# Properties predicted by machine learning for possibly hypothetical materials

ML-r2SCAN gives AlLa2Sr3Si3 (space group R3m) a bulk modulus B of 40.4 GPa.

ML-r2SCAN+rVV10 gives Rh2Sr3 (space group C2/c) a bulk modulus B of 36.6 GPa.